The ML-estimated isotropic shear modulus of B$_4$Ru, for what it's worth, is 180 GPa.